README: all listed values are machine-learned estimates of what the stated method would give and should not be cited as calculations or measurements. Some random noise has been added.

The impurity-modified work of separation obtained with ML-r²SCAN for Sc(0001) on B-ended aluminium diboride-type ZrB2(0001) with zirconium at 0.57 monolayer coverage where the two meet (remark: not checked against measurements) is about 4.4 J m⁻².
The ML-r²SCAN prediction for the relaxed work of separation (cost per unit area of detaching the film, with the impurity on the more favourable face) of W(110) deposited over 0.61 ML of nitrogen on Co2Si-type Ni2Si(210) (remark: not checked against measurements) is 1.71 J m⁻².
Method: ML-r²SCAN; property: relaxed work of separation (cost per unit area of detaching the film, with the impurity on the more favourable face); structure: Ir(001) deposited over chromium at a coverage of 0.30 ML on bixbyite-type Y2O3(110) (remark: not checked against measurements); value: 1.74 J m⁻².
[ML-r²SCAN] The segregation energy (energy change on moving the dopant from inside the semiconductor to its most stable interface site) for indium on the Si sublattice at an interface site in the Lu5Si3/Si(001) stack (remark: an idealized interface) is -1.8 eV.
When Ga on Ge's site next to interstitial Au in diamond-cubic Ge (Fd-3m) is treated with ML-HSE, the Eb (energy released on pairing) for neutral pair from neutral constituents is 0.82 eV.
The entry for a vacancy with three P and one Al on neighbouring lattice sites in diamond-cubic Ge (Fd-3m) (remark: all defects neutral) records the ML-HSE total vacancy-dopant binding energy as 4.5 eV.
System: the Zn (hcp)/Si(111) heterointerface hosting the Zr_i defect (remark: an idealized interface); functional: ML-r²SCAN; minimum segregation energy (interface minus semiconductor interior, at the most favourable site): about -2.1 eV.
The ML-HSE result for the Eb (neutral defects, isolated defects minus complex) of Pt on Si's site next to interstitial W in zinc-blende SiGe (F-43m, an ordered alloy) is 1.7 eV.
Here the best-site segregation energy for an extra sodium atom between lattice sites at the Hf2Si/SiGe(001) interface (remark: an idealized interface) is given by ML-r²SCAN as -1.2 eV.
We consider an interface holding 6.6e14 hydrogen atoms per square centimetre between Ru(0001) and X2 oxyorthosilicate-type Y2SiO5(-111) (remark: this method failed a lab check: a work of adhesion's change between two substrates), for which the ML-r2SCAN+rVV10 separation energy per unit area (after relaxation, impurity kept on the side that minimizes the energy) is about 1.0 J m⁻².
The value we adopt for the ML-HSE association energy (energy cost of separating the pair) for neutral defects of F on As's site next to P on As's site in zinc-blende GaAs (F-43m) is 0.4 eV.
ML-HSE puts the Eb (neutral pair from neutral constituents, positive if bound) for C incorporated on the O sublattice adjacent to Hf in an interstitial position in α-quartz GeO2 (P3121) at 3.4 eV.
In ML-r2SCAN+rVV10, the relaxed work of separation (impurity left on the energetically preferred surface) associated with an overlayer of Mo(110) on zircon-type ScPO4(100) with chlorine at a dose of 1.3e15 cm^-2 at the buried interface (remark: this method failed a lab check: a work of adhesion's change between two substrates) is 0.6 J m⁻².
With exchange and correlation described by ML-HSE, the binding energy Eb (neutral defects, energy cost of separating the pair) for Si at the Zn position adjacent to the S vacancy in cubic ZnS is 1.92 eV.
Evaluating the pairing energy for neutral defects (isolated defects minus complex) for the Mn_Si-Nbᵢ complex in Si-I with ML-HSE gives 2.7 eV.
For one palladium atom in an interstitial position in the interfacial region of amorphous Ti0.8B0.2O1.63N0.18/SiGe(001) (remark: an idealized interface; a learned potential made the glass), we find the ML-r²SCAN minimum segregation energy (interface minus semiconductor interior, at the most favourable site) to be -0.5 eV.
The predicted interfacial work of separation for the Pd(001)/In2O3(110) (bixbyite type) interface after the addition of oxygen at a coverage of 1/4 ML (remark: this method failed a lab check: a work of adhesion's change between two substrates), using ML-r2SCAN+rVV10, is about 1.4 J m⁻².
